Rough figures, taken from calculations and perturbed at random

When a barium–indium defect pair (Ba_Hf–In_Hf) in monoclinic HfO2 is calculated with approximate DFT-HSE06, the binding energy E_b (positive if bound) for Ba_Hf^2- + In_Hf^- -> (Ba_Hf-In_Hf)^3- is -0.11 eV.
We ran approximate DFT-HSE06 on a phosphorus–vacancy defect pair (P_C–V_Si) in 4H-SiC (remark: P_C–v_Si(0) can rearrange into a lower defect; P_C–v_Si can rearrange into a lower defect; v_Si can rearrange into a lower defect) and found that its binding energy E_b (positive if bound) for P_C^+ + V_Si^- -> (P_C-V_Si)^0 is 2.71 eV.
When a gallium–lithium defect pair (Ga_Si–Li_i) in diamond cubic Si is calculated with approximate DFT-HSE06, the binding energy E_b (positive if bound) for neutral defects is 2.08 eV.
When C on N's site next to P on N's site in wurtzite GaN (space group P63mc) is calculated with approximate DFT-HSE06, the binding energy E_b (positive if bound) for C_N^- + P_N^0 -> (C_N-P_N)^- is -0.48 eV.
When a beryllium–calcium defect pair (Be_Al–Ca_Al) in 2H-AlN is calculated with approximate DFT-HSE06, the binding energy E_b (positive if bound) for Be_Al^- + Ca_Al^- -> (Be_Al-Ca_Al)^2- is 0.21 eV.